Formula; Symmetry; System; Functional; Remark; Result
Pt5SnGe; P4/mmm; (112) surface; an ML model of the study of adsorption in HSE06 (starting from r²SCAN+rVV10's structures); -; adsorption energy of S by HSE06 -1.5 eV
(010)-oriented Dy2(CN2)NBr surface; Cmmm; -; ML-r²SCAN; -; surface energy 0.5 J/m²
amorphous Si75Pt14Ti11 oxide; -; -; ML-r²SCAN+rVV10; a learned potential made the glass; formation energy -2.8 eV/atom
NbTe4(100) [P4/mcc]/Lu2WO6(001) [P2/c]; -; -; ML-r²SCAN+rVV10; this method failed a lab check; work of separation 0.5 J/m²
amorphous titanium hafnium germanium strontium oxide (Ti0.42Hf0.31Ge0.19Sr0.08O1.92); -; -; ML-r²SCAN with HSE06's shift; "a learned potential made the glass; this method failed a lab check"; estimated Tauc gap 4.3 eV
interface of Sr0.5Ca0.5Hf0.75Sn0.25O3 with BiInO3 grown on LaYO3(001); -; -; an ML model of a dielectric-dependent hybrid + spin-orbit coupling; this method failed a lab check; hole barrier from the first layer into the second -1.2 eV
monolayer GaS on Pd(111); -; -; ML-r²SCAN+rVV10; -; unrelaxed work of separation 1.2 J/m²
ScC4; P4/mbm; -; ML-r²SCAN, quasi-harmonic to first order; -; mean linear thermal expansion at 300 K by r2SCAN 10 10⁻⁶/K